Surrogate-model predictions

crystal; functional; work of separation [J/m²]
AlB₂(101̄1) (P6/mmm)/Mg(0001) (P6₃/mmc); ML-estimated r2SCAN+rVV10; 1.7